Calculated results with some random noise added

approximate HSE06 gives a pair made of an As substitutional and the N interstitial in diamond cubic Si a complex binding energy for As_Si• + N_i• → (As_Si–N_i)•• (isolated defects minus complex) of -0.05 eV. approximate HSE06 gives S on As's site next to Se on As's site in zinc-blende GaAs [F-43m] a complex binding energy for S_As• + Se_As• → (S_As–Se_As)•• (isolated defects minus complex) of -0.53 eV.